Machine-learning estimates, not calculations

When Nb₃Au(100)/β-W(111) is calculated with ML-estimated r2SCAN+rVV10, the work of separation is 5.6 J/m².

When P4/nmm SnO(001) on R-3m CuCrO2(1-102) is calculated with ML-estimated r2SCAN+rVV10, the work of separation is 0.5 J/m².

We ran ML-estimated r2SCAN+rVV10 on TbMg(110)/Ba₃In₂O₆(001) (remark: this method failed a lab check: work of separation) and found that its work of separation is 2 J/m².

We ran ML-estimated r2SCAN+rVV10 on Rh(111)/CaCl₂(110) (remark: this method failed a lab check: work of separation) and found that its work of separation is 0.6 J/m².

When Bi₄Se₃(0001)/YbSi₂(11-21) is calculated with ML-estimated r2SCAN+rVV10, the work of separation is 0.9 J/m².

We ran ML-estimated r2SCAN+rVV10 on Nb₂C(201)/Ni₃Se₂(10-11) and found that its work of separation is 2.8 J/m².

We ran ML-estimated r2SCAN+rVV10 on NiSb(0001)/Ti₂AlN(0001) and found that its work of separation is 4.3 J/m².

We ran ML-estimated r2SCAN+rVV10 on ZrMo₂(110)/NaI(110) (remark: this method failed a lab check: work of separation) and found that its work of separation is 0.9 J/m².

When Fm-3m ScAs(100) on I-42m Ag2ZnSnS4(001) is calculated with ML-estimated r2SCAN+rVV10 (remark: this method failed a lab check: work of separation), the work of separation is 1 J/m².

We ran ML-estimated r2SCAN+rVV10 on FePt(101)/CaO₂(001) (remark: this method failed a lab check: work of separation) and found that its work of separation is 3.7 J/m².

We ran ML-estimated r2SCAN+rVV10 on Sr₃P₂O₈(0001)/CdTe(111)B and found that its work of separation is 0.5 J/m².

We ran ML-estimated r2SCAN+rVV10 on C2/m CoGe(001) on Fm-3m SnF3(110) (remark: this method failed a lab check: work of separation) and found that its work of separation is 1.3 J/m².

When ZnTe(110)/ZnCl₂(010) is calculated with ML-estimated r2SCAN+rVV10, the work of separation is 0.5 J/m².

We ran ML-estimated r2SCAN+rVV10 on WS₂(0001)/KLaO₂(0001) and found that its work of separation is 0.3 J/m².

We ran ML-estimated r2SCAN+rVV10 on Co₂AlSi₂(11-20)/Ag₂BaSnS₄(001) (remark: this method failed a lab check: work of separation) and found that its work of separation is 1.3 J/m².

When CaTi₂O₄(001)/CaPtO₃(110) is calculated with ML-estimated r2SCAN+rVV10 (remark: this method failed a lab check: work of separation), the work of separation is 3.6 J/m².

When P6/mmm ThNi2(10-10) on P6422 TaSi2(0001) is calculated with ML-estimated r2SCAN+rVV10, the work of separation is 4.9 J/m².

We ran ML-estimated r2SCAN+rVV10 on Gd₂BiO₂(001)/LiZnP(110) (remark: this method failed a lab check: work of separation) and found that its work of separation is 1.4 J/m².

When R-3c Cr2O3(0001) on Pnma TlAgTe(001) is calculated with ML-estimated r2SCAN+rVV10, the work of separation is 1.2 J/m².

We ran ML-estimated r2SCAN+rVV10 on Mo₂GaC(0001)/Ba₄As₂O(001) (remark: this method failed a lab check: work of separation) and found that its work of separation is 1.8 J/m².

We ran ML-estimated r2SCAN+rVV10 on cubic NbN(100)/SnS₂(0001) (remark: this method failed a lab check: work of separation) and found that its work of separation is 1.2 J/m².

When P-3m1 Sc2C(0001) on P63/mmc Ru2B3(10-12) is calculated with ML-estimated r2SCAN+rVV10, the work of separation is 3.9 J/m².

When NiS(11-20)/PtCoO₂(0001) is calculated with ML-estimated r2SCAN+rVV10, the work of separation is 3.8 J/m².

We ran ML-estimated r2SCAN+rVV10 on HgIn(11-20)/CuS₂(110) and found that its work of separation is 1 J/m².

When P63/mmc V2GaC(0001) on P63mc PbI2(0001) is calculated with ML-estimated r2SCAN+rVV10 (remark: this method failed a lab check: work of separation), the work of separation is 1.3 J/m².

When Cu₆Sn₅(001)/NiSb(10-10) is calculated with ML-estimated r2SCAN+rVV10, the work of separation is 1.5 J/m².

We ran ML-estimated r2SCAN+rVV10 on Al(100)/ZnGeP₂(110) (remark: this method failed a lab check: work of separation) and found that its work of separation is 1.3 J/m².

When Pm(0001)/VB(010) is calculated with ML-estimated r2SCAN+rVV10, the work of separation is 3.6 J/m².

We ran ML-estimated r2SCAN+rVV10 on HfRu(110)/Tm(0001) and found that its work of separation is 3.4 J/m².

We ran ML-estimated r2SCAN+rVV10 on PtSe₂(0001)/IrO₂(100) and found that its work of separation is 0.7 J/m².

We ran ML-estimated r2SCAN+rVV10 on Pd₄S(110)/Ni₂Si(100) and found that its work of separation is 4.2 J/m².

When Co₂MnSi(110)/Y₂BiO₂(101) is calculated with ML-estimated r2SCAN+rVV10, the work of separation is 1.5 J/m².